Estimated by a model fitted to DFT

* Immm Ti3B4(001) on Ibam Ba2ZnSb2(010): surrogate r2SCAN+rVV10 (remark: this method failed a lab check: work of separation) W_sep 1.08 J/m2